Compound	Space group	Case	Theory	Result
Ac2CoPbSeO7	P1	at 300 K	ML-r2SCAN	isotopically pure lattice thermal conductivity 1.19 W/(m K)
CaGeO9Si3	P-6c2	-	ML-r2SCAN	isotope-pure κph at T = 300 K, averaged over directions (BTE, r2SCAN) 5.4 W/(m K)
Zn2CdGa6Ge3As3P9	C2/c	-	ML-r2SCAN	isotope-pure κph at T = 300 K, averaged over directions (BTE, r2SCAN) 18.3 W/(m K)
Cu2SnPS4F	P21/c	at 300 K	ML-r²SCAN+rVV10	isotopically pure lattice thermal conductivity 0.75 W/(m K)
zinc tantalate	P321	-	ML-r2SCAN	isotope-pure κph at T = 300 K, averaged over directions (BTE, r2SCAN) 4.9 W/(m K)
MnO3Rb3	P-1	at 300 kelvin	ML-r²SCAN+U	isotopically pure lattice thermal conductivity 1.11 W/(m K)
AlCLi	F-43m	-	ML-r2SCAN	isotope-pure κph at T = 300 K, averaged over directions (BTE, r2SCAN) 42 W/(m K)
Al3S3N	Cm	at 300 K	ML-r2SCAN	isotopically pure lattice thermal conductivity 28.0 W/(m K)
GePbS2Se2	I4/mmm	-	ML-r²SCAN+rVV10	isotope-pure κph at T = 300 K, averaged over directions (BTE, r2SCAN) 0.78 W/(m K)
As2CdSr2	Cmc21	-	ML-r2SCAN	isotope-pure κph at T = 300 K, averaged over directions (BTE, r2SCAN) 1.76 W/(m K)
silver aluminum telluride	C2	-	ML-r2SCAN	isotope-pure κph at T = 300 K, averaged over directions (BTE, r2SCAN) 1.42 W/(m K)
dysprosium oxide	C2/m	at 300 kelvin	ML-r2SCAN	isotopically pure lattice thermal conductivity 3.9 W/(m K)